Estimated by a model fitted to DFT

Q: What does ML-r²SCAN+rVV10 give for an orthorhombic CoGe2(110)/tetragonal Cu2CdSiTe4(103) junction (remark: this method failed a lab check: work of separation)?
A: The work of separation is 1.51 J/m².

Q: What does ML-r²SCAN+rVV10 give for a hexagonal Al5C3N(0001)/chalcopyrite AgGaTe2(103) junction?
A: The work of separation is 0.48 J/m².

Task: estimate the ML-r²SCAN+rVV10 result for a tetragonal V8N(100)/tetragonal MnPd(001) junction.
Answer: work of separation 4.56 J/m²

Q: What does ML-r²SCAN+rVV10 give for a rock-salt NbN(100)/rhombohedral LiRhO2(0001) junction (remark: this method failed a lab check: work of separation)?
A: The work of separation is 0.87 J/m².

Q: What does ML-r²SCAN+rVV10 give for an α-Ti2Se(110)/trigonal TiTe2(0001) junction?
A: The work of separation is 1.78 J/m².

Task: estimate the ML-r²SCAN+rVV10 result for a C49 ZrSi2(001)/cubic ScS(100) junction.
Answer: work of separation 1.72 J/m²

Task: estimate the ML-r²SCAN+rVV10 result for a hexagonal Ti(0001)/cubic CaS(100) junction (remark: this method failed a lab check: work of separation).
Answer: work of separation 1.28 J/m²

Q: What does ML-r²SCAN+rVV10 give for a cubic InSb(110)/cubic BaS(100) junction?
A: The work of separation is 0.38 J/m².

Q: What does ML-r²SCAN+rVV10 give for a hexagonal Zr5Al3C(10-11)/cubic SrMg(110) junction?
A: The work of separation is 1.81 J/m².

Q: What does ML-r²SCAN+rVV10 give for a hexagonal BN(0001)/cubic SnTe(100) junction?
A: The work of separation is 0.32 J/m².

Task: estimate the ML-r²SCAN+rVV10 result for I41/amd Sn(101) on P63/mmc V2GaC(0001).
Answer: work of separation 3.32 J/m²

Task: estimate the ML-r²SCAN+rVV10 result for a monoclinic Nb6C5(11-1)/tetragonal Sn(110) junction.
Answer: work of separation 2.54 J/m²

Q: What does ML-r²SCAN+rVV10 give for Sb(0001) on MgF2(101) (rutile structure) (remark: this method failed a lab check: a work of adhesion's change between two substrates)?
A: The work of separation is 0.24 J/m².

Task: estimate the ML-r²SCAN+rVV10 result for a monoclinic TiO(20-1)/bct In(001) junction.
Answer: work of separation 1.52 J/m²

Q: What does ML-r²SCAN+rVV10 give for a body-centered cubic Na(110)/trigonal PtSe2(0001) junction?
A: The work of separation is 1.08 J/m².

Task: estimate the ML-r²SCAN+rVV10 result for an orthorhombic TiGe2(010)/cubic PbSe(111) junction (remark: this method failed a lab check: work of separation).
Answer: work of separation 0.71 J/m²

Q: What does ML-r²SCAN+rVV10 give for I-4 Zr3Te(100) on P42/n Zr3Ge(100)?
A: The work of separation is 3.31 J/m².

Q: What does ML-r²SCAN+rVV10 give for an orthorhombic MoGe2(001)/tetragonal Ti2N(110) junction?
A: The work of separation is 4.24 J/m².

Task: estimate the ML-r²SCAN+rVV10 result for a bixbyite Lu2O3(100)/vacancy-ordered double perovskite Cs2ZrCl6(100) junction.
Answer: work of separation 0.65 J/m²

Task: estimate the ML-r²SCAN+rVV10 result for an orthorhombic HfTe5(010)/NiAs-type RhTe(10-11) junction.
Answer: work of separation 0.87 J/m²

Task: estimate the ML-r²SCAN+rVV10 result for the TiO2-terminated SrTiO3(001)/W(110) interface (remark: this method failed a lab check: a work of adhesion's change between two substrates).
Answer: work of separation 2.07 J/m²

Task: estimate the ML-r²SCAN+rVV10 result for an orthorhombic Ba2ZnAs2(110)/M-NdNbO4(22-1) junction.
Answer: work of separation 0.73 J/m²

Task: estimate the ML-r²SCAN+rVV10 result for a NiAs-type RhTe(10-10)/tetragonal Pt2Si(100) junction.
Answer: work of separation 1.8 J/m²

Task: estimate the ML-r²SCAN+rVV10 result for P63/mmc Mg(0001) on R32 Ni3Se2(11-20).
Answer: work of separation 2.38 J/m²

Task: estimate the ML-r²SCAN+rVV10 result for a hexagonal AuSn(10-11)/face-centered cubic Th(111) junction.
Answer: work of separation 2.63 J/m²

Task: estimate the ML-r²SCAN+rVV10 result for an orthorhombic PdGe(011)/ReO3-type UO3(110) junction (remark: this method failed a lab check: work of separation).
Answer: work of separation 0.89 J/m²

Task: estimate the ML-r²SCAN+rVV10 result for Pm-3m SmRh(110) on P63/mmc MoSe2(0001) (remark: this method failed a lab check: work of separation).
Answer: work of separation 1.1 J/m²

Q: What does ML-r²SCAN+rVV10 give for a cubic Fe(110)/cubic PbSe(100) junction (remark: this method failed a lab check: work of separation)?
A: The work of separation is 1.81 J/m².

Q: What does ML-r²SCAN+rVV10 give for a tetragonal TaRu(101)/hexagonal Ru(10-10) junction?
A: The work of separation is 5.65 J/m².

Q: What does ML-r²SCAN+rVV10 give for an orthorhombic Cr3C2(001)/hexagonal Hf(10-10) junction?
A: The work of separation is 4.43 J/m².

Q: What does ML-r²SCAN+rVV10 give for an orthorhombic CaAg(010)/rhombohedral Bi(0001) junction?
A: The work of separation is 1.08 J/m².

Task: estimate the ML-r²SCAN+rVV10 result for a fcc Cu(100)/monoclinic TaAs2(20-1) junction.
Answer: work of separation 2.45 J/m²